Calculated results with some random noise added

Si2N2O (space group Cmc21), F on O's site next to F on O's site
functional: approximate HSE06
defect-pair binding energy for F_O(-1) + F_O(+1) → F_O–F_O(0): 0.57 eV

diamond-cubic Ge, complex of the H interstitial and a single C atom replacing Ge at nearest-neighbour separation
functional: approximate HSE06
binding energy (positive if they attract) (between neutral defects): 1.66 eV

β-Si3N4, B on Si's site next to C on Si's site
functional: approximate HSE06
reaction energy gain for B_Si(0) + C_Si(+1) → B_Si–C_Si(+1): 0.64 eV

zircon, ZrSiO4, complex of nitrogen at an oxygen site and phosphorus in place of one silicon atom
functional: approximate HSE06
binding energy of the pair in charge state +2: 0.39 eV

sapphire (Al2O3), Cu_i interstitial beside a La_Al substitution
functional: approximate HSE06
remark: La_Al–Cu_i(+4) may not be converged
complex binding energy for total charge +4: -0.13 eV

HfZrO4 (space group Pc), 1NN complex of the F_O substitutional defect with substitutional F on the O site, an ordered alloy
functional: approximate HSE06
charge-conserving binding energy for F_O(-1) + F_O(-1) → F_O–F_O(-2): 1.07 eV

beta-Ga2O3 (space group C2/m), S on O's site next to interstitial Ga
functional: approximate HSE06
remark: S_O–Ga_i(+3) may not be converged
binding energy for S_O(0) + Ga_i(+3) → S_O–Ga_i(+3): 0.79 eV

zinc-blende SiGe, nearest-neighbor pair of a P_Ge substitution and Ga on the Si site, an ordered alloy
functional: approximate HSE06
binding energy at E_F = the conduction band's bottom: 0.66 eV

alpha-GaN, complex of In substituting for Ga and a Mn atom occupying a Ga site
functional: approximate HSE06
binding energy (attraction positive) for In_Ga(0) + Mn_Ga(+2) → In_Ga–Mn_Ga(+2): 0.49 eV

4H-SiC (space group P63mc), Si on the C site beside substitutional Si on the C sublattice
functional: approximate HSE06
neutral binding energy: 0.25 eV

low quartz (SiO2), nearest-neighbor pair of the silicon vacancy and a Hf_Si substitution
functional: approximate HSE06
remark: Hf_Si–v_Si can rearrange into a lower defect
binding energy (positive if they attract) (between neutral defects): 2.47 eV

CuAu-I ordered InGaAs2 (space group P-4m2), complex of Be substituting for Ga and substitutional C on the As sublattice, an ordered alloy
functional: approximate HSE06
binding energy (Fermi level at the valence band's top): -1.01 eV

crystalline InGaZnO4, with Ga and Zn ordered in rows, tungsten on the indium site paired with an oxygen interstitial
functional: approximate HSE06
remark: the host may rearrange around W_In–O_i(0)
stabilization energy of the pair in W_In(+2) + O_i(-2) → W_In–O_i(0): 2.33 eV

cubic Y2O3 (space group Ia-3), complex of substitutional F on the O site and the Y monovacancy at nearest-neighbour separation
functional: approximate HSE06
energy released by the reaction F_O(+1) + v_Y(-3) → F_O–v_Y(-2): 1.37 eV

zinc-blende GaAs, nearest-neighbour configuration of the Zn-on-Ga substitution and a vacancy on the As sublattice
functional: approximate HSE06
remark: v_As can rearrange into a lower defect
complex binding energy, Zn_Ga(-1) + v_As(+3) → Zn_Ga–v_As(+2): 1.51 eV

silicon, Al on Si's site next to P on Si's site
functional: approximate HSE06
pair binding energy for a Fermi level at the conduction band's bottom: 0.87 eV

baddeleyite-type HfO2, substitutional Lu on the Hf site immediately neighbouring the O monovacancy
functional: approximate HSE06
complex binding energy, Lu_Hf(-1) + v_O(-1) → Lu_Hf–v_O(-2): 0.31 eV

rhombohedral LaAlO3, nearest-neighbour pair of a single F atom replacing O and Hf occupying one Al site
functional: approximate HSE06
pair binding energy (F_O(+1) + Hf_Al(+1) → F_O–Hf_Al(+2)): -0.39 eV

zinc-blende BN, nearest-neighbour pair of a single Be atom replacing B and C occupying one B site
functional: approximate HSE06
binding energy when E_F lies at the valence band's top: 0.91 eV

zinc-blende ZnTe, V_Zn-V_Zn pair
functional: approximate HSE06
remark: v_Zn–v_Zn can rearrange into a lower defect
energy gain upon v_Zn(-2) + v_Zn(-2) → v_Zn–v_Zn(-4): -1.57 eV

hafnon, HfSiO4, 1NN complex of a vacancy left by a missing O atom with a single H interstitial
functional: approximate HSE06
binding energy (positive if they attract) (v_O(-2) + H_i(-1) → v_O–H_i(-3)): 0.55 eV

anatase (TiO2), N on O's site next to interstitial H
functional: approximate HSE06
remark: N_O–H_i(+6) may not be converged
binding energy of the complex formed via N_O(+5) + H_i(+1) → N_O–H_i(+6): 0.08 eV

wurtzite AlN, Be on Al's site next to Ge on Al's site
functional: approximate HSE06
association energy for Be_Al(-1) + Ge_Al(-1) → Be_Al–Ge_Al(-2): -0.81 eV

molybdenite (MoS2) (space group P63/mmc), complex of W on the Mo site and a H atom at an interstitial site
functional: approximate HSE06
neutral-state association energy: -0.39 eV

bulk 2H-WSe2, 1NN complex of Ta at a site normally held by W with the H interstitial
functional: approximate HSE06
energy gain upon Ta_W(-1) + H_i(+1) → Ta_W–H_i(0): 0.68 eV

CaF2 (space group Fm-3m), extra F atom between lattice sites immediately neighbouring the Ca monovacancy
functional: approximate HSE06
remark: the host may rearrange around v_Ca–F_i(+2); the host may rearrange around v_Ca(+1); a lower state of v_Ca(+1) may be missing; the host may rearrange around F_i(+1)
binding energy when E_F lies at the host's own trapped hole's level: 0.71 eV

monoclinic ZrO2, Ti_Zr-O_i complex
functional: approximate HSE06
binding energy for Ti_Zr(0) + O_i(-2) → Ti_Zr–O_i(-2): 0.27 eV

bulk 2H-WS2, O occupying one S site directly beside the Nb-on-W substitution
functional: approximate HSE06
neutral binding energy: -0.09 eV

zinc-blende GaSb, 1NN complex of Si occupying one Sb site with Ga occupying one Sb site
functional: approximate HSE06
remark: Ga_Sb(0) may not be converged
binding energy in the neutral charge state: -0.26 eV